Surrogate-model predictions

According to ML-predicted HSE06, a single Mn atom replacing Al as a nearest neighbour of Y at a site normally held by Al in wurtzite AlN has a binding energy in the neutral charge state of 0.21 eV.

At the ML-predicted HSE06 level, Cd on Hf's site next to interstitial H in monoclinic HfO2 (remark: shallow levels aren't counted) shows a thermodynamic charge transition level (-1/-3) from the valence band of 4.65 eV.

At the ML-predicted HSE06 level, a complex of substitutional Li on the Hf sublattice and W replacing a Hf atom in HfZrO4 in Pc (an ordered alloy) shows a binding energy of the -5 complex of -0.63 eV.

According to surrogate HSE06, substitutional rhenium on the gallium sublattice next to a chlorine atom at an interstitial site in β-Ga2O3 in C2/m has a binding energy at E_F = the conduction band's bottom of 0.72 eV.

At the ML-HSE06 level, a nearest-neighbor pair of interstitial O and an extra, interstitial Cu atom in 4H-SiC in P63mc shows a binding energy of the complex formed via Cu_i(+1) + O_i(-2) → Cu_i–O_i(-1) of 1.55 eV.

According to ML-predicted HSE06, Y replacing a Zr atom paired with interstitial Co in monoclinic ZrO2 (remark: shallow levels aren't counted) has a thermodynamic charge transition level (0/-1) from the valence band of 4.15 eV.

At the surrogate HSE06 level, Be_Sn + V_Sn complex, q = -6 in SnO2 in P42/mnm (rutile) shows a migration barrier of 1.83 eV.

At the ML-estimated HSE06 level, substitutional As on the Al site and Ca substituting for Al on neighbouring sites in alpha-Al2O3 (remark: shallow levels aren't counted) shows a thermodynamic charge transition level (+2/+1) from the valence band of 0.33 eV.

According to ML-r2SCAN, migration of interstitial La in BN in F-43m (zinc-blende, charge +3) has a diffusion barrier of 2.92 eV.

According to surrogate HSE06, an extra, interstitial Ni atom beside B at an In site in bixbyite In2O3 in Ia-3 has a binding energy (attraction positive) for B_In(0) + Ni_i(0) → B_In–Ni_i(0) of 1 eV.

According to ML-estimated HSE06, an extra Cr atom between lattice sites adjacent to an extra O atom between lattice sites in silicon has a binding energy in the neutral charge state of 0.55 eV.

According to estimated r2SCAN, P migration by the interstitial mechanism in GaN in P63mc (wurtzite, charge +1) has a migration barrier of 1.21 eV.